amorphous HfO2/TiAg interface by ML-DFT-r2SCAN (remark: a learned potential made the glass) -> unrelaxed work of separation 2.19 J/m²
RaCaHf2Se6 [P63/mmc], neutral Ra vacancy, Ra-rich by ML-r2SCAN+rVV10 -> E_f 6.17 eV
Ta5Ga4 [C2/m] by ML-DFT-r2SCAN -> predicted band gap 0.00 eV
Pd3Si2Zr3 [P63/mcm, No. 193] by ML-DFT-r2SCAN -> predicted band gap 0.00 eV
Sb (0001) coating on polar orthorhombic hafnia-structured ZrO2 (100) by ML-r2SCAN+rVV10 with HSE06 band edges -> barrier height ΦBn 1.74 eV
Ga2OsRe2 [I4/mmm, No. 139], (105) facet by ML-DFT-r2SCAN -> work function φ 4.83 eV
interface of In0.0625Ga0.9375As0.6875Sb0.3125 with InxGa1−xP (x = 0.5625) (substrate: In0.375Al0.625As(001)) by ML-HSE06+SOC (remark: this method failed a lab check) -> CBO (In0.5625Ga0.4375P relative to In0.0625Ga0.9375As0.6875Sb0.3125) 0.17 eV
amorphous indium-germanium-tellurium-sulfur (15 at.% In, 47 at.% Ge, 13 at.% Te and 25 at.% S) by ML-r2SCAN+rVV10 (remark: a learned potential made the glass) -> formation energy E_f -0.11 eV atom⁻¹